Estimates for ideal, clean interfaces

Crystal  Functional  Work of separation [J/m²]
film of YPt<sub>2</sub>(111) on SrHg(111)  ML-predicted r2SCAN+rVV10  2.43